Estimates, from a fitted model

Columns: ML-estimated tensile modulus [GPa]; ML-estimated formation enthalpy [eV/atom]; ML-estimated Debye temperature Θ_D [kelvin]; ML-estimated total thermal conductivity [W/(m K)]; ML-estimated bulk modulus [gigapascals]
GdSi$_{2}$: 112, -0.61, 340, 24, 91
Cr$_{2}$AlTi: 196, -0.22, 510, 17, 134
Fe$_{0.98}$Ga$_{0.02}$: 204, 0.00, 460, 60, 159
Sc$_{0.4}$Yb$_{1.6}$Si$_{2}$O$_{7}$: 193, -3.50, 520, 3.9, 155
AlBe$_{12}$: 284, -0.04, 1200, 100, 110
Nb$_{9.07}$Ge$_{3.93}$: 260, -0.43, 410, 16, 184
Ti$_{0.65}$Ta$_{0.11}$V$_{0.24}$C$_{0.3}$Ga$_{0.7}$: 237, -0.63, 460, 6.2, 153
As$_{2}$CrSc (R$\bar{3}$m, #166): 137, -0.86, 350, 5.9, 91
Ga2GeO5: 176, -2.16, 520, 6.3, 135
Co0.8Cu0.2: 200, 0.02, 430, 100, 172
KEr$_{2}$Hg: 37.6, -0.23, 150, 12, 31.9
Ge0.4As0.6: 65, -0.09, 270, 5.9, 40.1
Er$_{0.667}$La$_{0.667}$Dy$_{0.6136}$Gd$_{0.0534}$Si$_{2}$O$_{7}$: 150, -3.57, 450, 2.2, 146
Ta$_{2}$CdB (P6$_{3}$/mmc, #194): 245, -0.34, 340, 37, 181
Br$_{0.48}$Mn$_{2.52}$: 108, -0.27, 320, 4.5, 70
LiSe$_{12}$: 25.9, -0.11, 170, 0.8, 17.7